Estimates for ideal, clean interfaces

## Ti-terminated titanium diboride (0001) (aluminium diboride structure) with a lanthanum (001) overlayer
ML-predicted r2SCAN+rVV10 results
remark: this method has passed no lab check, and failed one on pairs that react
reversible work per unit area to separate the interface into two free surfaces: 2.6 J m⁻²

## film of SrHg (110) on calcium fluoride (111)
ML-predicted r2SCAN+rVV10 results
remark: this method failed a lab check: work of separation
work per unit area to separate the interface into two free surfaces: 0.5 J m⁻²

## film of YCo5 (11-21) on LaMg (100)
ML-predicted r2SCAN+rVV10 results
work per unit area to separate the interface into two free surfaces: 2.9 J m⁻²

## Pmmn Cu3Al(001) on Pnma TlAgTe(001)
ML-predicted r2SCAN+rVV10 results
remark: this method failed a lab check: work of separation
work per unit area to separate the interface into two free surfaces: 1.4 J m⁻²

## R-3m Ba3Nb2O8(0001) on I41/amd CaCrO4(110)
ML-predicted r2SCAN+rVV10 results
work per unit area to separate the interface into two free surfaces: 0.6 J m⁻²

## film of protactinium (101) on yttrium phosphide (100)
ML-predicted r2SCAN+rVV10 results
work per unit area to separate the interface into two free surfaces: 1.9 J m⁻²

## film of fcc cobalt (111) on platinum diselenide (0001)
ML-predicted r2SCAN+rVV10 results
work per unit area to separate the interface into two free surfaces: 1.7 J m⁻²

## film of Nb2Se3 (10-1) on ruthenium (0001)
ML-predicted r2SCAN+rVV10 results
work per unit area to separate the interface into two free surfaces: 1.8 J m⁻²

## film of calcium (111) on RbHoO2 (10-14)
ML-predicted r2SCAN+rVV10 results
remark: this method failed a lab check: work of separation
work per unit area to separate the interface into two free surfaces: 1 J m⁻²

## Fm-3m NiSi2(111) on P63/mmc AlTi4N3(0001)
ML-predicted r2SCAN+rVV10 results
work per unit area to separate the interface into two free surfaces: 4.1 J m⁻²

## film of zinc tin antimonide (110) on cubic gallium nitride (110)
ML-predicted r2SCAN+rVV10 results
work per unit area to separate the interface into two free surfaces: 1.1 J m⁻²

## film of Zr2InN (0001) on lithium niobite (0001)
ML-predicted r2SCAN+rVV10 results
remark: this method failed a lab check: work of separation
work per unit area to separate the interface into two free surfaces: 1 J m⁻²

## Pnma P2O5(100) on Fd-3m Si(100)
ML-predicted r2SCAN+rVV10 results
work per unit area to separate the interface into two free surfaces: 0.4 J m⁻²

## film of indium (110) on monoclinic bismuth vanadate (11-1)
ML-predicted r2SCAN+rVV10 results
remark: this method failed a lab check: work of separation
work per unit area to separate the interface into two free surfaces: 0.6 J m⁻²

## film of palladium silicide (11-21) on technetium (0001)
ML-predicted r2SCAN+rVV10 results
work per unit area to separate the interface into two free surfaces: 4.1 J m⁻²

## lithium gallate (010) (β-NaFeO2 structure) with a lithium (110) overlayer
ML-predicted r2SCAN+rVV10 results
remark: this method failed a lab check: a work of adhesion's change between two substrates
reversible work per unit area to separate the interface into two free surfaces: 2 J m⁻²